Values estimated by a neural network.

YTe2 [P21/c]; ML-r2SCAN; Fröhlich coupling constant α for electrons: 0.45
Ca$_{2}$ScSbO$_{6}$ [R3]; ML-r2SCAN; Fröhlich coupling constant α for electrons: 2.20
CaSb(SeO$_{4}$)$_{3}$ [R3c]; ML-r2SCAN; Fröhlich coupling constant α for electrons: 3.16
Ca$_{2}$Ti$_{2}$Tl$_{4}$Cu$_{3}$Sb$_{13}$O$_{42}$ [P$\bar{1}$]; ML-r2SCAN; Fröhlich coupling constant α for electrons: 2.91
MgInON [Pca21]; ML-r2SCAN; Fröhlich coupling constant α for electrons: 0.55
Ac2O2(CN2) [P-3m1]; ML-r2SCAN; Fröhlich coupling constant α for electrons: 2.27
GaPr$_{2}$(CN$_{2}$)$_{2}$F$_{3}$ [C2/c]; ML-r2SCAN; Fröhlich coupling constant α for electrons: 3.56
Sr$_{2}$ZrSnO$_{6}$ [Fm$\bar{3}$m]; ML-r2SCAN; Fröhlich coupling constant α for electrons: 2.33
BiSnBO$_{4}$ [P2$_{1}$]; ML-r2SCAN+rVV10 and r2SCAN; Fröhlich coupling constant α for electrons: 2.47
Ca$_{2}$ZnTeO$_{6}$ [C2/m]; ML-r2SCAN; Fröhlich coupling constant α for electrons: 1.94
BaZnGe$_{2}$Mo$_{3}$O$_{15}$ [C2/c]; ML-r2SCAN; Fröhlich coupling constant α for electrons: 6.5
LiIn$_{2}$(CN$_{2}$)$_{2}$F$_{3}$ [C2/c]; ML-r2SCAN; Fröhlich coupling constant α for electrons: 3.21
lithium cadmium vanadate [Cmcm]; ML-r2SCAN; Fröhlich coupling constant α for electrons: 5.1
vanadium oxytrifluoride [P2$_{1}$/c]; ML-r2SCAN+rVV10 and r2SCAN; Fröhlich coupling constant α for electrons: 12.3
Al4Ag3P2SeBr7 [R3]; ML-r2SCAN; Fröhlich coupling constant α for electrons: 1.07
K2W3O10 [Cmmm]; ML-r2SCAN; Fröhlich coupling constant α for electrons: 4.2